Task: estimate the ML-r2SCAN meta-GGA result for Cu₃Au₁₂Zn (No. 123).
Answer: rms electron group velocity at EF 10.7 ×10⁵ m/s

Q: What does ML-r2SCAN meta-GGA give for Ag₂YCu₂Al₇ (No. 166)?
A: The rms electron group velocity at EF is 7.23 ×10⁵ m/s.

Q: What does ML-r2SCAN meta-GGA give for ordered Zr₀.₈Ti₀.₂As (No. 87)?
A: The rms electron group velocity at EF is 5.14 ×10⁵ m/s.

Task: estimate the ML-r2SCAN meta-GGA result for La₄CoPd₃ (No. 25).
Answer: rms electron group velocity at EF 3.94 ×10⁵ m/s

Task: estimate the ML-r2SCAN meta-GGA result for Ta₁₂Be₁₅Fe₁₅Co₁₆ (No. 225).
Answer: rms electron group velocity at EF 2.16 ×10⁵ m/s

Task: estimate the ML-r2SCAN meta-GGA result for Zr4GeC2In (P-6m2).
Answer: rms electron group velocity at EF 5.39 ×10⁵ m/s

Q: What does ML-r2SCAN meta-GGA give for ThSc₂Mg (No. 123)?
A: The rms electron group velocity at EF is 3.11 ×10⁵ m/s.

Task: estimate the ML-r2SCAN meta-GGA result for Ta₂V₃W₃ (No. 71).
Answer: rms electron group velocity at EF 4.74 ×10⁵ m/s

Task: estimate the ML-r2SCAN meta-GGA result for Ba₂RhIrZn₆ (No. 166).
Answer: rms electron group velocity at EF 4.51 ×10⁵ m/s

Q: What does ML-r2SCAN meta-GGA give for LaNiB₃Pt₁₁ (No. 123)?
A: The rms electron group velocity at EF is 3.69 ×10⁵ m/s.

Task: estimate the ML-r2SCAN meta-GGA result for CaV₄O₁₀ (No. 69).
Answer: rms electron group velocity at EF 1.92 ×10⁵ m/s

Q: What does ML-r2SCAN meta-GGA give for NiAg₂Te₄ (No. 12)?
A: The rms electron group velocity at EF is 5.86 ×10⁵ m/s.

Q: What does ML-r2SCAN meta-GGA give for Sc₇Ni₃ (No. 12)?
A: The rms electron group velocity at EF is 1.68 ×10⁵ m/s.

Q: What does ML-r2SCAN+U give for BaNbV₂O₈ (No. 164)?
A: The rms electron group velocity at EF is 2.32 ×10⁵ m/s.

Task: estimate the ML-r2SCAN meta-GGA result for Mn₄Zn₄Pd₃Au₂₁ (No. 174).
Answer: rms electron group velocity at EF 7.12 ×10⁵ m/s

Task: estimate the ML-r2SCAN meta-GGA result for Sr₃PdO₆ (No. 148).
Answer: rms electron group velocity at EF 0.86 ×10⁵ m/s